hexagonal ZrCuSb (P63/mmc) / ML-r2SCAN / ΔE_f -0.43 eV atom⁻¹